Surrogate-model predictions

TaTi₂Gd₃O₁₁ [Pmc2₁] by ML-r2SCAN meta-GGA -> average volume per atom 12.3 A^3/atom